To the reader: each result here is what a machine-learned model estimates the named functional would give, not a calculation or measurement. Some random noise has been added.

Entry for one Al atom in an interstitial position in the interfacial region of Mg/SiGe(001) (remark: an idealized interface): ML-predicted r2SCAN best-site segregation energy = about -3.62 eV.
For an interstitial H atom at the Mo (bcc)/Ge(001) interface (remark: an idealized interface), we find the ML-predicted r2SCAN minimum segregation energy (interface minus semiconductor interior, at the most favourable site) to be about -1.18 eV.
The ML-predicted r2SCAN functional places the bulk-to-interface segregation energy for the Co interstitial at the Si(001) face beneath a layer of PdGa (remark: an idealized interface) at -1.89 eV.
ML-predicted r2SCAN+rVV10 | the interface between W(110) and TaN-ended ε-Fe2N-type Ta2N(10-11) containing an amount of Cl equivalent to 3/4 ML (remark: this method has passed no lab check, and failed one on pairs that react) | impurity-modified work of separation | about 1.3 J/m2
Applied to an interstitial N atom at the interface that Si(111) forms with CaAl2 (remark: an idealized interface), ML-predicted r2SCAN gives the best-site segregation energy as -2.40 eV.
For the association energy (energy released on pairing, with all species neutral) for a complex of a single Ni interstitial and one Zr atom in an interstitial position at nearest-neighbour separation in Si, the ML-predicted HSE06 value is 1.01 eV.
With the ML-predicted r2SCAN functional, the bulk-to-interface transfer energy (dopant energy at the best interface site minus that in the semiconductor) for an extra Li atom between lattice sites at the buried interface of Ru (hcp)-covered SiGe(001) (remark: an idealized interface) works out to -0.8 eV.
For the S_i defect as a nearest neighbour of the Hf_Ge substitutional defect in SiGe, ordered as zinc blende (the real alloy is random), the ML-predicted HSE06 pair stabilization energy (energy saved by combining two neutral defects into a neutral complex) is about 2.4 eV.
In ML-predicted r2SCAN, the interfacial work of separation associated with the Sr(001)/rock salt-type ZrN(110) boundary decorated with a sheet density of 8.3e14 O atoms per cm² (remark: not checked against measurements) is about 2.2 J/m².
Q: What is the ML-predicted HSE06 binding energy (drop in energy from two distant neutral defects to one neutral pair) for the Sb_O substitutional defect and the O interstitial in adjacent positions in the LaAlO3 lattice? A: 3.0 eV.
The ML-predicted r2SCAN prediction for the bulk-to-interface segregation energy of Sn at a site normally held by Si at the interface of Si(111) with an overlayer of NbNi3 (remark: an idealized interface) is -0.3 eV.
Note on an interstitial Ta atom at the Si(111) face beneath a layer of ScZn12 (remark: an idealized interface): segregation energy per dopant atom with ML-predicted r2SCAN is -1.42 eV.
The entry for an extra Sc atom between lattice sites at the interface between Sr5Ge3 (relaxed from COD 8101451) and SiGe(001) (remark: an idealized interface) records the ML-predicted r2SCAN minimum segregation energy (interface minus semiconductor interior, at the most favourable site) as -1.21 eV.
When the S_O substitutional defect and the Re-on-Al substitution on neighbouring sites in rhombohedral LaAlO3 is treated with ML-predicted HSE06, the pair dissociation energy (energy needed to split the neutral pair into isolated neutral defects) is about 1.07 eV.
ML-predicted r2SCAN predicts the separation energy per unit area (after relaxation, impurity kept on the side that minimizes the energy) for Cu(111) bonded to Al-ended Nb2AlC(0001) (211 MAX structure) with 5.3 atoms/nm² of N in between (remark: not checked against measurements) to be about 1.90 J/m².
Density functional theory with ML-predicted r2SCAN+rVV10 puts the work of separation after relaxation for the Cr(110)/N-ended ε-TaN-type TaN(11-21) interface with 5.7e14 Si atoms per square centimetre (remark: this method has passed no lab check, and failed one on pairs that react) at about 2.5 J/m².
This section concerns the nearest-neighbour pair of substitutional S on the C site and Li on a host lattice site in C, whose binding energy (separated minus paired, all defects neutral) in ML-predicted HSE06 is about 7.11 eV.
What does ML-predicted r2SCAN give for the segregation energy (best interface site versus semiconductor bulk, negative values favour pile-up) of Be occupying one Si site at the interface of Si(110) with an overlayer of Lu (hcp) (remark: an idealized interface)? about -1.64 eV.
